# Neural-network predictions for possibly hypothetical materials

## Au2ZnGa2 (P63/mmc)
ML-r²SCAN results
elastic constant (C11): 112 GPa

## Fr3AcBi2S6 (C2/m)
ML-HSE results
predicted least direct gap: 2.97 eV